compound & method & remark & conduction band offset Ec(second layer) − Ec(first layer) [eV] \\
\hline
ZnSe0.875S0.125/In0.125Al0.25Ga0.625P heterojunction on a (001) GaAs substrate & ML-HSE06 with spin–orbit coupling & this method failed a lab check & 0.0 \\